Learned estimates of DFT results for known or invented materials (not simulated directly):

We ran ML-r2SCAN+U on Fe₂MnSi₂O₇ in P4̄2₁m and found that its modulus of elasticity in shear is 34.3 GPa. We ran ML-DFT-r2SCAN on the (110) surface of BiAgTiO4 in P4/nmm and found that its surface energy γ is 0.63 J m-2.